Surrogate-model predictions

formula; space group; case; functional; result
monoclinic ZrO2; -; Nb_Zr-Ta_Zr pair; estimated HSE06; binding energy associated with Nb_Zr(0) + Ta_Zr(+1) → Nb_Zr–Ta_Zr(+1) 0.06 eV
α-GaN; -; Mn_Ga-Na_Ga pair; estimated HSE06; binding energy (attraction positive) for Mn_Ga(+1) + Na_Ga(0) → Mn_Ga–Na_Ga(+1) 1.35 eV
silicon; -; Be-on-Si substitution adjacent to Li at an interstitial site; surrogate HSE06; binding energy with pair and constituents neutral 2.13 eV
α-Al2O3; -; Ca atom occupying an Al site next to interstitial F; estimated HSE06; binding energy evaluated at the valence band's top 0.53 eV
monoclinic HfO2; P21/c; Be_Hf-N_i complex; surrogate HSE06; pair binding energy (Be_Hf(0) + N_i(+3) → Be_Hf–N_i(+3)) 3.23 eV
4H-SiC; -; nearest-neighbor pair of substitutional S on the C sublattice and O on the Si site; ML-predicted HSE06; binding energy, neutral complex from neutral partners 3.88 eV
wurtzite AlN; -; nearest-neighbor pair of W replacing an Al atom and As substituting for N; ML-estimated HSE06; fixed-charge binding energy (q = +3) 0.8 eV
bulk hexagonal BN; -; beryllium atom occupying a boron site paired with sulfur at a nitrogen site; estimated HSE06; binding energy (attraction positive) for Be_B(-1) + S_N(+1) → Be_B–S_N(0) 1.72 eV
wurtzite ZnO; -; one C atom in an interstitial position with F occupying one O site as its nearest neighbour; ML-estimated HSE06; binding energy (positive if they attract) (F_O(+1) + C_i(0) → F_O–C_i(+1)) 0.3 eV